Estimates, from a fitted model

# ML-estimated static dielectric constant; ML-estimated formation enthalpy [eV atom⁻¹]; ML-estimated incompressibility [GPa]
YSc$_4$B$_3$O$_{12}$ | 14.2 -3.53 172
SrTaO$_2$I | 12.0 -2.50 66
Sr$_3$Ta$_2$ZnO$_9$ [P$\bar{3}$m1] | 33.1 -3.14 149
SrHf$_{0.32}$Ti$_{0.68}$O$_3$ | 119 -3.53 160
Ni2(TaO3)(OH) [P21] | 16.2 -1.77 147
I$_2$O$_7$ [C2/c] | 7.5 -0.15 28.5
Yb$_2$Ba$_2$O$_5$ | 21.1 -3.44 103
Ca$_2$CoGe$_2$O$_7$ | 12.4 -2.40 94